* Rb2Ta5N8 (001) surface (P2/m, monoclinic): ML-RPBE adsorption energy of CO by RPBE -0.42 eV
* rhombohedral AlF3(01-12)/cubic Si(100) heterojunction: ML-r2SCAN+rVV10 with HSE06 band edges valence offset (film less substrate) -7.16 eV
* Li2Mg2(SO4)3 (Pbcn), O vacancy, in the growth that favours it most: ML-r2SCAN with HSE06 band edges (remark: further charges may be stable) formation energy with Fermi level in mid gap 1.12 eV
* perovskite YScO3(100)/cubic BaTe(100) junction: ML-r2SCAN+rVV10 (remark: this method failed a lab check) work of separation 0.68 J/m²
* SiC(110) (F-43m)/cubic CoSi2(110) junction, lattice match 3: ML-r2SCAN+rVV10 (remark: this method failed a lab check) work of separation 3.51 J/m²
* Mn3Hf gate on a-HfSiO4: ML-r2SCAN (remark: a learned potential made the glass) unrelaxed work of separation 2.32 J/m²
* LaTmP2S2 (Pnma, orthorhombic), La_{i} migration, ion charge: 2, path: the easiest: ML-r2SCAN on a learned potential's paths migration barrier 1.17 eV
* Sc4Pt9Al24 (P-1, triclinic): ML-r2SCAN formation energy -0.91 eV/atom
* SrLaAuTe2S (Cmcm, orthorhombic), neutral Vac_{Au} center, Au-rich conditions: ML-r2SCAN+rVV10 formation energy 0.67 eV
* Hf2PuSe (R-3m, rhombohedral): ML-PBEsol resistivity at 300 K 114 μΩ cm
* 1L GaTe in contact with HfSiS: ML-r2SCAN+rVV10 with HSE06 band edges (remark: this method failed a lab check) electron barrier 1.14 eV
* CdZnSe2 (P-4m2, tetragonal): ML-HSE06 predicted band gap 1.84 eV
* Ca5GaSi2 (I4/mcm), (112) surface: ML-r2SCAN adsorption energy of H by r2SCAN -0.88 eV
* germanium-silicon-selenium glass (47 at.% Ge, 24 at.% Si and 29 at.% Se): ML-r2SCAN with HSE06's shift (remark: a learned potential made the glass; this method failed a lab check) predicted Tauc gap 0.84 eV
* Sc3GaS6 (R3m, rhombohedral): ML-optB88-vdW predicted band gap 0.77 eV
* Na4Sr4AsP3S16 (P-31m, trigonal): ML-r2SCAN (remark: without LO-TO splitting) highest zone-center phonon 583 cm-1